compound & space group & case & functional & remark & result \\
\hline
AlRuTaZn & No. 63 & - & ML-r2SCAN meta-GGA & - & Drude plasma frequency 2.1 eV \\
Y15Se6S9N5 & Pm & - & ML-r2SCAN meta-GGA & - & optical permittivity ε_opt 6.4 \\
Ca2FeN3Zr9 & No. 63 & - & ML-r2SCAN meta-GGA & - & enthalpy of formation -0.7 eV per atom \\
Co2Ga4Hf3 & No. 174 & - & ML-r2SCAN meta-GGA & - & B0 143 GPa \\
solid solution of fluorine in aluminum at a temperature of 400 K & - & - & ML-r2SCAN meta-GGA & - & intergranular segregation free energy -0.8 eV \\
BaCa(O2)2 & C2/m & - & ML-r2SCAN meta-GGA & - & me* 0.8 mₑ \\
Hf2N2S & No. 71 & - & ML-HSE06 hybrid DFT & - & predicted bandgap energy 3.1 eV \\
AuBS2 & No. 122 & neutral S vacancy (V_S), S-rich conditions & ML-r2SCAN meta-GGA & - & defect formation energy 1.7 eV \\
Se0.53As0.29P0.18 glass & - & - & ML-r²SCAN+rVV10 & a learned potential made the glass & modulus of elasticity 16 GPa \\
Cs4O3Pb & No. 61 & - & ML-HSE06 hybrid DFT & - & predicted bandgap energy 3.0 eV \\
CaCuSF & P4/nmm & Te on F's site & ML-HSE06 hybrid DFT & further charges may be stable & (0/-) charge transition level above the VBM 0.7 eV \\
ZrNbN2 & P63/mmc & neutral N vacancy, N-rich & ML-r2SCAN meta-GGA & - & defect formation energy 2.4 eV \\
VB/Si(110) interface & - & - & ML-r2SCAN meta-GGA & - & interface energy E_int 1.7 J/m² \\
Zn3Cr2MoO9 & P63/mmc & (20-21) surface & ML-RPBE & - & RPBE-calculated hydrogen adsorption energy ΔE_H* -0.6 eV \\
RhTe2 & No. 62 & - & ML-DFT (PBEsol) & - & B0 90 GPa \\
Au3Ba3Zn (010) & No. 63 & - & ML-r2SCAN meta-GGA & - & surface energy γ 0.4 J/m² \\
Li6(PO4)2·H2O (101) & No. 15 & from the bulk band edges & ML-HSE06 hybrid DFT & - & ionization potential 7.6 eV \\
Ag(001) deposited on ZnGa2O4(001) & - & - & ML-r²SCAN+rVV10 with HSE06 band edges & - & Schottky barrier Φn 1.0 eV \\
N4Pr3Th & No. 2 & - & ML-r2SCAN meta-GGA & - & B0 147 GPa \\
Ga2MgO6Ti (120) & No. 49 & - & ML-r2SCAN meta-GGA & - & ionization potential 7.0 eV \\
TbTh31 & Pm-3m & (111) surface & ML-r2SCAN meta-GGA & - & electron work function 3.5 eV \\
BiAs3O6 & P-1 & - & ML-HSE06 hybrid DFT & - & predicted bandgap energy 4.2 eV \\
InS (11-20) & No. 160 & - & ML-r²SCAN+rVV10 & - & ionization potential 5.8 eV \\
Cu & - & W at infinite dilution & ML-r2SCAN meta-GGA & - & solution energy E_sol (elemental solute reference) 2.6 eV \\
Sr6RhCu & P-31c & - & ML-r2SCAN meta-GGA & - & enthalpy of formation -0.1 eV per atom \\
Sb(0001) deposited on AlF3(11−20) & - & - & ML-r²SCAN+rVV10 & this method failed a lab check & interfacial work of separation 0.2 J/m² \\
RhPb/6H-SiC(0001) interface & - & - & ML-r2SCAN meta-GGA & - & interface energy E_int 0.9 J/m² \\
S3ScSi (11-20) & No. 148 & - & ML-r²SCAN+rVV10 & - & surface energy γ 0.8 J/m² \\
CuH10C14SO3 & P21/c & - & ML-r²SCAN+rVV10 & - & me* 14 mₑ \\
BaZnAsF & P4/nmm & Pm on Ba's site & ML-r²SCAN with HSE06 band edges & further charges may be stable; 4f levels left out & (+/0) charge transition level above the VBM 1.0 eV \\
P42/mnm RuO2(110) on Cmcm ScGe2(010), fit 3 & - & - & ML-r²SCAN+rVV10 & this method failed a lab check & interfacial work of separation 3.6 J/m² \\
body-centered cubic Nb(111)/tetragonal CdSnP2(110) stack & - & - & ML-r²SCAN+rVV10 with HSE06 band edges & this method failed a lab check & Schottky barrier Φn 0.4 eV \\